Surrogate-model predictions

Formula & Theory & Ideal work of separation [J m⁻²] \\
\hline
NbIr$_{3}$ (111) (Pm$\bar{3}$m) on a V$_{3}$Si (100) (Pm$\bar{3}$n) substrate & surrogate r2SCAN+rVV10 & 5.4 \\